Approximate values: calculated results with some random noise added.

Estimated solute segregation energy ΔE<sub>seg</sub> referenced to a bulk-like site in Si for the Si<sub>0.5</sub>Ge<sub>0.5</sub>/Si(001) heterostructure with an interfacial Ge or Si atom replaced by S (1.69×10¹⁴ per cm²) (remark: the alloy is an ordered stand-in) (approximate HSE06): -0.1 eV.
Q: What is the approximate HSE06 binding energy for neutral pair from neutral constituents (energy cost of separating the pair) for the vacancy-aluminum pair (V<sub>Zn</sub>–Al<sub>Zn</sub>) in sphalerite ZnTe? A: 2.28 eV.
We report the approximate r2SCAN lowest energy found at a separation of 4.02 Å relative to the nearest-neighbor pair (charge state 0) for the fluorine-aluminum pair (F<sub>O</sub>–Al<sub>Hf</sub>) in HfO<sub>2</sub> (Pca2<sub>1</sub>, #29) as 0.50 eV.
Turning to Se for Si in the film (site 1, with 4 Ti and 3 Si as neighbours) at a contact of amorphous Ti0.50Si0.50 on Si, wide sample 1, the approximate HSE06 + spin-orbit coupling E<sub>seg</sub> relative to the bulk amounts to -1.7 eV.
In the case of orthorhombic GeS(001) on trigonal Mg<sub>3</sub>Nb<sub>6</sub>O<sub>11</sub>(11-20), the W<sub>sep</sub> from approximate r2SCAN+rVV10 is 1.55 J/m².
Using approximate HSE06, we find that the E<sub>mig</sub> for 3D diffusion for Si migration by the vacancy mechanism in ZnSe (F-43m, zinc-blende, on Zn's site, paired with a vacancy of Zn, charge 0) is about 2.19 eV.
Q: What is the approximate HSE06 donor level (0/+) above E<sub>v</sub> for the vacancy-boron pair (V<sub>N</sub>–B<sub>N</sub>) in hexagonal BN? A: about 2.7 eV.
Based on approximate r2SCAN, the solute segregation energy ΔE<sub>seg</sub> referenced to a bulk-like site in Si for magnesium substituted for germanium or silicon at the interface of Ge grown on Si(111) (1.95×10¹⁴ per cm²) is estimated at -0.92 eV.
As for 1L-ZnPS<sub>3</sub>/1L-WSi<sub>2</sub>N<sub>4</sub>, the conduction band offset (ZnPS<sub>3</sub> relative to WSi<sub>2</sub>N<sub>4</sub>) with approximate r2SCAN+rVV10 with HSE06 band edges comes out at -0.61 eV.
Density functional theory with approximate r2SCAN+rVV10 with HSE06 band edges puts the valence band offset (Li<sub>3</sub>TaO<sub>4</sub> relative to MgAl<sub>2</sub>O<sub>4</sub>) for the monoclinic Li<sub>3</sub>TaO<sub>4</sub>(001)/cubic MgAl<sub>2</sub>O<sub>4</sub>(100) interface at about 1.0 eV.
Within the approximate r2SCAN approximation, the E<sub>b</sub>(sol–vac) (attraction positive) for the cobalt–vacancy pair moving on the tantalum sublattice in Ta (Im-3m, #229, bcc) takes the value about 0.3 eV.
Our approximate r2SCAN estimate of the E<sub>b</sub>(sol–vac) (attraction positive) for the vanadium–vacancy pair moving on the silver sublattice in Ag (Fm-3m, #225, fcc) is about -0.02 eV.
